Properties predicted by machine learning for materials that may not exist (not simulated directly).

ML-r2SCAN meta-GGA predicts that a neutral Bi vacancy in BaBi2O4 [P21/c] (Bi-rich) has a ΔE_f of 4.7 eV.

ML-r2SCAN meta-GGA gives glassy Se-Ge-Sb-Te (24 at.% Ge, 13 at.% Sb and 10 at.% Te, balance Se) (remark: a learned potential made the glass) a static relative permittivity of 15.

ML-HSE06+D3 predicts that Zn₄OTe₂Se [I4̄] has an estimated electronic band gap of 1.5 eV.

ML-r2SCAN meta-GGA predicts that Zr2PdAl3 [P3m1] has a compression modulus of 129 GPa.

ML-r2SCAN meta-GGA predicts that Ge and V on each other's sites in ZrV6Ge6 [P6/mmm] (charge: 0) has a swap energy ΔE_swap for two nearby atoms of 3.2 eV.

ML-r2SCAN meta-GGA gives ordered CuTe₀.₇₅Se₀.₂₅ [Pmm2] a compression modulus of 60 GPa.

ML-r2SCAN+rVV10 predicts that Ca₂AgPaS₅ [Cmc2₁] has a CBM effective mass of 11 m0.

ML-r2SCAN meta-GGA predicts that Sc₅Ge₄ [Pnma] has a shear modulus G of 49 GPa.